ML-HSE06 + spin-orbit coupling gives the junction between AlAs1−xPx (x = 0.6875) and AlxGa1−xAs (x = 0.4375) on InAs(110) (remark: this method failed a lab check) an electron barrier from the first layer into the second of -0.06 eV.
ML-HSE06 + spin-orbit coupling gives the junction between GaAs1−xSbx (x = 0.5) and indium phosphide on AlAs0.6875Sb0.3125(001) (remark: this method failed a lab check) an electron barrier from the first layer into the second of -0.21 eV.